About these data: all values are estimated by a machine-learned model of the named method and are neither calculated nor measured. Some random noise has been added.

The surrogate HSE06 number for the pair binding strength (energy by which the neutral pair lies below its separate neutral constituents) of the H-on-Te substitution adjacent to interstitial Zn in CdTe is 1.5 eV.
Note that the surrogate HSE06 neutral-state binding energy for vanadium on the B sublattice next to Y on the B sublattice in BN (F-43m) is 0.22 eV.
Q: What is the surrogate HSE06 neutral-pair binding energy for one Fe atom in an interstitial position with interstitial vanadium as its nearest neighbour in ZnTe? A: 2.85 eV.
The surrogate HSE06 value of the neutral complex binding energy for a complex of Ca at a site normally held by Mo and an extra Nb atom on the monolayer at nearest-neighbour separation in monolayer MoSe2 is about 1.78 eV.
Based on surrogate HSE06, the defect binding energy (pair and separate parts all uncharged, positive means bound) for In0.5Ga0.5As, with In and Ga in alternate (001) planes (the real alloy is mostly random) containing the Al interstitial and the S_i defect as nearest neighbours is estimated at 0.86 eV.
Result for a pair of adjacent defects in quartz-type GeO2 comprising an interstitial Al atom and Cl at a site normally held by O (remark: all defects neutral), surrogate HSE06 level, binding energy: 0.3 eV.
